# Output of a DFT surrogate for known or invented materials

Crystal, Symmetry, Method, Mean electron mass [m_e]
SnGa2S5, P2/m, ML-r²SCAN+rVV10, 0.4
monoclinic BiHgO2Cl, #12, ML-DFT (r2SCAN), 0.5
monoclinic BaCoNpO5, #15, ML-r²SCAN+U+rVV10, 4
triclinic C6H3O2NBr2, #2, ML-r²SCAN+rVV10, 5
Y2O2Se, I4/mmm, ML-r²SCAN+rVV10, 1.3
triclinic RbCl2F7, #2, ML-DFT (r2SCAN), 4
orthorhombic ZnLaCuTe2Mg, #63, ML-r²SCAN+rVV10, 0.5
triclinic Ca3RuO5, #2, ML-DFT (r2SCAN), 7
monoclinic Sr3V2Si4Bi3O24, #5, ML-DFT (r2SCAN), 2.7
C15H12Cl2O4Y, P-1, ML-r²SCAN+rVV10, 7
monoclinic Li4CoRuO6, #5, ML-r²SCAN+U, 7
LiPaIrO6, P-31c, ML-DFT (r2SCAN), 2.6